To the reader: each result here is what a machine-learned model estimates the named functional would give, not a calculation or measurement. Some random noise has been added.

For one Al atom in an interstitial position at the buried interface of Eu-covered Ge(001) (remark: an idealized interface), the segregation energy per dopant atom at the ML-r2SCAN level of theory is -3.2 eV.
The best-site segregation energy (interface minus semiconductor interior) obtained with ML-r2SCAN for the In-on-Ge substitution sitting between the amorphous Lu2O3 film and the Ge(001) surface (remark: an idealized interface; a learned potential made the glass) is about -0.38 eV.
What does ML-r2SCAN give for the minimum segregation energy (interface minus semiconductor interior, at the most favourable site) of B occupying one Si site at the junction of Zn (hcp) and Si(111) (remark: an idealized interface)? -0.5 eV.
ML-r2SCAN bulk-to-interface segregation energy for Cr at an interstitial site at the interface that Si(001) forms with Os (remark: an idealized interface): -1.7 eV.
We report the ML-r2SCAN dopant segregation energy (best interface site relative to the semiconductor interior, negative if the interface is preferred) for N on a host lattice site at the interface of Au5Sn on SiGe(110) (remark: an idealized interface) as -2.0 eV.
For an extra Ta atom between lattice sites at the interface of PtGe on Si(001) (remark: an idealized interface), the interface segregation energy (referenced to the dopant inside the semiconductor, negative if the best interface site attracts it) at the ML-r2SCAN level of theory is about -1.9 eV.
For a single B atom replacing Si at the buried interface of Hf5Ge3-covered Si(110) (remark: an idealized interface), the best-site segregation energy (interface minus semiconductor interior) at the ML-r2SCAN level of theory is -1.38 eV.
The short answer is that the ML-r2SCAN best-site segregation energy for one Ta atom in an interstitial position at the interface of Ge(110) with an overlayer of Fe (remark: an idealized interface) is about -3.2 eV.
Estimated bulk-to-interface segregation energy for Ni at an interstitial site in the interfacial region of Ca/Si(110) (remark: an idealized interface) (ML-r2SCAN): about -1.46 eV.
System: In at a site normally held by Ge located at the Ge(001)/PtIn2 (relaxed from COD 9009697) boundary (remark: an idealized interface); functional: ML-r2SCAN; solute segregation energy (energy with the dopant at its preferred interface site less that with it in the semiconductor): -0.9 eV.
